Estimated by a model fitted to DFT

ML-predicted HSE06 run on monoclinic HfO2, N atom at an interstitial site beside a Hf atom occupying an O site (remark: shallow levels aren't counted) finished: E(-1/-2) − E_VBM = 4.53 eV
estimated HSE06 run on α-quartz SiO2, interstitial Li paired with a Na atom at an interstitial site finished: binding energy (Fermi level at the valence band's top) = -1.1 eV
ML-predicted HSE06 run on HfZrO4 [Pc], nearest-neighbor pair of a vacant Zr site and Ba substituting for Zr, an ordered alloy (remark: shallow levels aren't counted) finished: thermodynamic -1/-2 level above the valence band = 1.77 eV
surrogate HSE06 run on β-Ga2O3, Fe in place of one Ga atom next to Re at a Ga site finished: binding energy (attraction positive) for Fe_Ga(0) + Re_Ga(+2) → Fe_Ga–Re_Ga(+2) = 0.02 eV
ML-HSE06 run on 4H-SiC, W-on-Si substitution in the first coordination shell of Ge at a site normally held by Si (remark: shallow levels aren't counted) finished: +1/0 thermodynamic level (from VBM) = 1.96 eV
ML-predicted HSE06 run on C [Fd-3m], P-on-C substitution paired with interstitial H at nearest-neighbour distance finished: binding energy of the +1 complex = -0.22 eV
ML-predicted HSE06 run on HfSiO4 [I41/amd], C_Hf-Nb_Si pair (remark: shallow levels aren't counted) finished: energy of the -4/-5 transition above the valence band top = 6.8 eV
surrogate HSE06 run on monoclinic ZrO2, Sn substituting for Zr immediately neighbouring Cl occupying one O site finished: binding energy (positive if they attract) (Cl_O(+3) + Sn_Zr(+1) → Cl_O–Sn_Zr(+4)) = -0.03 eV
ML-HSE06 run on β-Si3N4, Sc on Si's site next to Sr on Si's site finished: defect-pair binding energy for Sc_Si(-1) + Sr_Si(-2) → Sc_Si–Sr_Si(-3) = -0.97 eV
ML-predicted HSE06 run on InGaZnO4 [P2/m], As in place of one Ga atom next to substitutional Hf on the In sublattice, an ordered alloy finished: fixed-charge binding energy for As_Ga(+2) + Hf_In(+1) → As_Ga–Hf_In(+3) = -0.41 eV
estimated HSE06 run on bulk 2H-MoS2, Mn interstitial immediately neighbouring the Mg_Mo substitutional defect finished: E_B (neutral) = 3.61 eV
ML-r2SCAN run on bixbyite Y2O3, diffusing N interstitials [-1] finished: kinetic barrier to long-range diffusion = 1.45 eV